Q: What does ML-r²SCAN give for CrAg5Au2 (Pbam)?
A: The lowest plasma frequency ωp is 4.76 eV.

Q: What does ML-r²SCAN give for Ba2AgSr3Sn4 (P-4m2)?
A: The lowest plasma frequency ωp is 0.81 eV.

Task: estimate the ML-r²SCAN result for Ti5Ge3C (P63/mcm).
Answer: lowest plasma frequency ωp 2.13 eV

Task: estimate the ML-r²SCAN result for CaScPd2Ga4 (Amm2).
Answer: lowest plasma frequency ωp 4.14 eV

Task: estimate the ML-r²SCAN result for Ti3Cu2Au (P4mm).
Answer: lowest plasma frequency ωp 1.92 eV

Task: estimate the ML-r²SCAN result for Al2InGe4Au11 (P3m1).
Answer: lowest plasma frequency ωp 3.85 eV

Q: What does ML-r²SCAN give for Cr4ZnGaTi2 (P-6m2)?
A: The lowest plasma frequency ωp is 1.40 eV.

Task: estimate the ML-r²SCAN result for La3In13 (Amm2).
Answer: lowest plasma frequency ωp 3.28 eV

Task: estimate the ML-r²SCAN result for CoPdAl (I4mm).
Answer: lowest plasma frequency ωp 5.44 eV

Q: What does ML-r²SCAN give for Zr2V3Rh (R-3m)?
A: The lowest plasma frequency ωp is 2.80 eV.

Q: What does ML-r²SCAN give for Sr4ZnSn8 (Pmm2)?
A: The lowest plasma frequency ωp is 1.59 eV.

Task: estimate the ML-r²SCAN result for CaScNi2Sn4 (Amm2).
Answer: lowest plasma frequency ωp 3.20 eV